Machine-learned estimates follow: all values approximate what the named method would give, and none is a calculation or measurement. Some random noise has been added.

Method: ML-r2SCAN; property: bulk-to-interface transfer energy (dopant energy at the best interface site minus that in the semiconductor); structure: an interstitial Al atom at the boundary between Ge(001) and a film of Yb3Ge5 (AlB2 type with ordered vacancies) (remark: an idealized interface); value: -1.8 eV.
Density functional theory with ML-r2SCAN+rVV10 puts the work of separation after relaxation for a film of NiAl(110) on ZrC(001) (rock salt structure) with Cl at an areal density of 4.5 nm^-2 at the interface (remark: this method has passed no lab check, and failed one on pairs that react) at 0.7 J/m2.
Next is a single Al interstitial in the first coordination shell of an extra Cr atom between lattice sites in silicon, where ML-HSE06 puts the binding energy (energy released when two neutral defects form a neutral pair) at 1.2 eV.
Note that the ML-HSE06 cumulative binding energy for a vacancy whose nearest neighbours include one As and two Sb in silicon (remark: all defects neutral) is 4.8 eV.
What does ML-HSE06 give for the pair binding energy (energy of the isolated neutral defects minus that of the neutral pair) of Sb occupying one As site adjacent to the H_i defect in InGaAs2 (P-4m2)? 0.6 eV.
This section concerns a substitutional Au atom and Zn occupying one Ge site side by side in germanium, whose defect binding energy (pair and separate parts all uncharged, positive means bound) in ML-HSE06 is about 0.82 eV.
Here the segregation energy per atom (most stable interface position minus a position inside the semiconductor) for substitutional Bi at the interface that SiGe(110) forms with Ti2Pd3 (remark: an idealized interface) is given by ML-r2SCAN as -0.9 eV.
